Estimates, from a fitted model

# ML-estimated Debye temperature Θ_D [kelvin]; ML-estimated thermal conductivity [W/(m K)]; ML-estimated rigidity modulus [GPa]; ML-estimated Young's modulus [GPa]; ML-estimated bulk modulus B [GPa]
cubic In3Sb7 (Im-3m, No. 229) is 176 11 20 52 42
orthorhombic LaBi2B2 (Fddd, No. 70) is 223 6.5 36 89 69
PrAs2F7O7 is 223 1.4 11 27.7 22
CsZnAs is 209 2.1 21 53 32
V3Al7 is 645 9 90 222 120
Sr2BaAs2 is 204 1.9 19 46.4 31
NH7MgC4O5 is 410 1.8 14 34.9 22
orthorhombic Li2Pr5Si7 (P212121, No. 19) is 380 7.1 53 124 76
ZrPtMo is 296 11 76 211 210
Ru0.25Si0.75S1.95 is 258 4.5 14 35.1 20
TbTcIr4 is 272 9 100 261 260
GdCoSn is 275 2.4 47 117 90
Li2Pd3Si is 270 36 36 100 120
LaGa3As is 263 16 36 93 71
AlBTa is 509 36 140 341 210
AsCoMg is 351 4.0 49 123 90
Rh0.5724Fe0.5076P is 492 7.2 110 266 200
SrAl0.38Ga0.62Ge is 277 11 36 85 50
Mg6CrAs6 is 310 2.1 30 75 57
SrRhO3 is 412 3.7 61 159 170
CeAl8Cr4 is 468 5.7 71 170 110
Au0.7Cu0.3 is 202 210 35 95 170
EuCuRh2O5 is 343 4.0 52 134 180
tetragonal Sr0.45Ca0.55PPd3 (I41md, No. 109) is 227 15 42 114 110